Surrogate-model predictions

formula	symmetry	system	theory	remark	result
ZrSiO4	I41/amd	migration of interstitial Ni, zircon-type, charge +3	estimated HSE06	-	migration barrier 0.59 eV
TiC	Fm-3m	Zr substituting Ti and migrating via a Ti vacancy, rock-salt	ML-predicted r2SCAN	-	hopping barrier for long-range diffusion 5.31 eV
4H-SiC	-	one Sc atom in place of a host Si atom and interstitial Co side by side	ML-predicted HSE06	-	binding energy associated with Sc_Si(-1) + Co_i(+2) → Sc_Si–Co_i(+1) 1.59 eV
Ga2O3	C2/m	Fe migration by the interstitial mechanism, β-phase, charge 0	ML-r2SCAN	-	energy barrier for diffusion (excluding formation) 0.24 eV
monoclinic HfO2	P21/c	Ti on the Hf site paired with a Cu atom at an interstitial site	ML-HSE06	-	reaction energy gain for Ti_Hf(0) + Cu_i(+1) → Ti_Hf–Cu_i(+1) 0.41 eV
monoclinic ZrO2	P21/c	W substituting for Zr next to interstitial Co	surrogate HSE06	-	binding energy (positive if they attract) (Fermi level at the host's own trapped hole's level) -0.88 eV
tetragonal rutile SnO2	-	carbon at an oxygen site next to magnesium replacing a tin atom	ML-predicted HSE06	shallow levels aren't counted	+4/+2 ionization level above the VBM 1.58 eV
2H-WS2	P63/mmc	first-neighbour pair formed by the Ag-on-W substitution and Ge on the W sublattice	ML-predicted HSE06	shallow levels aren't counted	transition level above valence band (-2/-3) 1.23 eV
alpha-quartz GeO2	P3121	Ga-on-O substitution and one Mg atom in place of a host Ge atom side by side	ML-HSE06	shallow levels aren't counted	-1/-2 level relative to the VBM 5.27 eV
theta-Al₂O₃	C2/m	vanadium in an interstitial position next to an O vacancy defect	estimated HSE06	shallow levels aren't counted	charge-state transition level (+1/+2) referenced to the VBM 3.29 eV
fluorite CaF2	-	Si occupying one F site with one N atom in an interstitial position as its nearest neighbour	surrogate HSE06	-	binding energy (positive if they attract) (Si_F(+3) + N_i(+1) → Si_F–N_i(+4)) 4.17 eV
cubic Y2O3	Ia-3	Na on Y's site next to interstitial Ni	estimated HSE06	-	defect-pair binding energy for Na_Y(-2) + Ni_i(+1) → Na_Y–Ni_i(-1) 1.17 eV
hexagonal GaN	-	vacant nitrogen site beside a Ni_Ga substitution	ML-estimated HSE06	-	binding energy of the complex formed via Ni_Ga(0) + v_N(+2) → Ni_Ga–v_N(+2) 1.76 eV
cubic ZnTe	-	Cl at a site normally held by Te with one C atom in place of a host Zn atom as its nearest neighbour	ML-estimated HSE06	shallow levels aren't counted	transition level above valence band (-1/-2) 2.17 eV
2H-MoS2	-	W on the Mo sublattice and one F atom in an interstitial position side by side	estimated HSE06	-	binding energy (positive if they attract) (W_Mo(0) + F_i(-1) → W_Mo–F_i(-1)) -0.1 eV
α-quartz SiO2	-	Fe_Si-Nb_Si pair	ML-estimated HSE06	-	binding energy of the complex formed via Fe_Si(+1) + Nb_Si(+1) → Fe_Si–Nb_Si(+2) -0.51 eV
HfZrO4	Pc	Al atom occupying a Hf site paired with interstitial Cr, an ordered alloy	estimated HSE06	-	binding energy with the Fermi level at mid-gap 1.34 eV
Si	Fd-3m	Ga in interstitial configuration, q = 0, diamond-cubic	ML-r2SCAN	-	migration barrier 1.16 eV
rutile TiO2	P42/mnm	S on O's site next to interstitial Mn	ML-predicted HSE06	-	neutral-state association energy 0.12 eV
CuAu-I ordered InGaAs2	P-4m2	1NN complex of Ta at a site normally held by Ga with one Re atom in place of a host Ga atom, an ordered alloy	surrogate HSE06	-	energy lowering upon pairing, Re_Ga(+1) + Ta_Ga(+1) → Re_Ga–Ta_Ga(+2) 0.16 eV
InGaZnO4	P2/m	complex of a Re_In substitution and tantalum on the indium site, an ordered alloy	surrogate HSE06	-	binding energy (positive if they attract) (Re_In(+2) + Ta_In(+2) → Re_In–Ta_In(+4)) -0.91 eV
h-BN	-	nearest-neighbor pair of Be on the B site and an As_B substitution	estimated HSE06	-	association energy for As_B(+2) + Be_B(-1) → As_B–Be_B(+1) 2.02 eV
diamond-cubic Ge	-	Ba_Ge-P_Ge complex	ML-predicted HSE06	shallow levels aren't counted	0/-1 transition level relative to the CBM (downward) 0.3 eV
bixbyite Sc2O3	-	complex of C at an O site and a Li_i interstitial	ML-estimated HSE06	-	binding energy with pair and constituents neutral 2.93 eV